| crystal | space group | theory | estimated band gap [eV] |
|---|---|---|---|
| BaMn3S4 | R-3m | ML-GW (G0W0@HSE06) | 2.50 |